Estimates, from a fitted model

Table. ML-estimated Debye temperature [kelvins].
Cd3Sb1.99Te0.01: 150
SrZr5P3: 370
TiGe2Mo: 430
HfPd2C: 290
In0.58Sn0.42 (I4/mmm): 150
Fe1.81Rh0.19: 410
Cr0.7Ru0.3: 480
Mg3Al2Ge3O12: 660
LaSb0.7Ni4.3: 310
ScNb2AsS (Cmcm): 360
Pt2InSc2: 250
ClF: 170
SnB5H11C3: 320
Li6.67Ga1.92Ge0.08: 330
Ru0.6Se1.92I0.4: 210
FeGdGe: 300